ML estimates for real and hypothetical materials (not calculations).

Within ML-r2SCAN meta-GGA, amorphous Si$_{25.3}$Ta$_6$Y$_{3.9}$O$_{51.9}$N$_{13}$ (remark: a learned potential made the glass) is found to have a formation energy per atom (ΔE$_f$) of -2.56 eV per atom.